ML estimates for known or invented materials.

ML-HSE06+SOC run on Al0.6875Ga0.3125As0.4375P0.5625/GaAs0.875P0.125 on GaAs(001) (remark: this method failed a lab check) finished: VBO (first layer − the second layer) = -0.54 eV
ML-HSE06+SOC run on In0.875Ga0.125As0.4375P0.5625/In0.3125Al0.6875As0.75P0.25 heterojunction grown on GaAs(001) (remark: this method failed a lab check) finished: VBO (first layer − the second layer) = 0.34 eV
ML-HSE06+SOC run on GaN/Al0.9375In0.0625N heterojunction grown on Mg0.25Zn0.75O(0001) (remark: this method failed a lab check) finished: VBO (first layer − the second layer) = 0.50 eV
ML-HSE06+SOC run on In0.0625Ga0.9375As0.6875Sb0.3125/InAs0.875Sb0.125 on InAs0.0625P0.9375(110) (remark: this method failed a lab check) finished: VBO (first layer − the second layer) = -0.05 eV
ML-HSE06+SOC run on Ga0.4375In0.5625As/Al0.5In0.5As0.4375Sb0.5625 heterojunction grown on InP(001) (remark: this method failed a lab check) finished: VBO (first layer − the second layer) = -0.41 eV
ML-HSE06+SOC run on GaSb0.8125As0.1875/In0.9375Ga0.0625As0.5P0.5 heterojunction grown on GaAs(001) (remark: this method failed a lab check) finished: VBO (first layer − the second layer) = 0.91 eV
ML-HSE06+SOC run on InP0.4375As0.5625/Ge0.875Si0.125 heterojunction grown on Si0.375Ge0.625(001) (remark: this method failed a lab check) finished: VBO (first layer − the second layer) = -0.32 eV
ML-HSE06+SOC run on Ga0.5625In0.4375Sb/GaAs heterojunction grown on In0.25Ga0.75P(001) (remark: this method failed a lab check) finished: VBO (first layer − the second layer) = 1.35 eV
ML-HSE06+SOC run on In0.125Ga0.875As0.4375Sb0.5625/InP0.625As0.375 heterojunction grown on In0.25Al0.75As(001) (remark: this method failed a lab check) finished: VBO (first layer − the second layer) = 0.74 eV
ML-HSE06+SOC run on In0.25Al0.75As/In0.75Ga0.25P on GaAs(110) (remark: this method failed a lab check) finished: VBO (first layer − the second layer) = 0.07 eV
ML-HSE06+SOC run on Al0.875In0.125Sb/AlSb0.8125As0.1875 heterojunction grown on CdSe0.6875Te0.3125(110) (remark: this method failed a lab check) finished: VBO (first layer − the second layer) = 0.08 eV
ML-HSE06+SOC run on In0.25Al0.75As0.375Sb0.625/AlSb on GaAs(001) (remark: this method failed a lab check) finished: VBO (first layer − the second layer) = -0.13 eV
ML-HSE06+SOC run on In0.1875Al0.125Ga0.6875As/GaAs heterojunction grown on Hg0.5625Zn0.4375S(110) (remark: this method failed a lab check) finished: VBO (first layer − the second layer) = -0.04 eV
ML-HSE06+SOC run on In0.75Al0.25P0.9375Sb0.0625/Cd0.375Mg0.625S0.875Te0.125 heterojunction grown on In0.75Al0.25P0.9375Sb0.0625(110) (remark: this method failed a lab check) finished: VBO (first layer − the second layer) = 0.96 eV
ML-HSE06+SOC run on In0.5Al0.1875Ga0.3125As/In0.5Al0.5As0.75Sb0.25 heterojunction grown on AlP(110) (remark: this method failed a lab check) finished: VBO (first layer − the second layer) = -0.27 eV
ML-HSE06+SOC run on Ga0.875In0.125As/In0.375Al0.625As0.5P0.5 heterojunction grown on Ge(110) (remark: this method failed a lab check) finished: VBO (first layer − the second layer) = 0.56 eV